Surrogate-model predictions

According to surrogate r²SCAN+rVV10, P42/mnm MgF2(110) on R-3m Ba3V2O8(0001) has an interfacial work of separation of 0.36 J/m2.
According to surrogate r²SCAN+rVV10, YB12(111)/bcc W(111) has an interfacial work of separation of 5.41 J/m2.